At the ML-DFT (r2SCAN) level, Lu₂O₁₀S₃ (010) (C2/c, No. 15) shows a surface energy of 0.41 J/m². According to ML-DFT (r2SCAN), intermetallic HfIn (111) (Cmcm, No. 63) has a surface energy of 1.19 J/m². At the ML-DFT (r2SCAN) level, Cs₄F₉LiO₃SnW (101) (Pm, No. 6) shows a surface energy of 0.21 J/m². According to ML-DFT (r2SCAN), the (102) face of scandium iridium silicide (Sc₃IrSi₃) (Pnma, No. 62) has a surface energy of 1.72 J/m².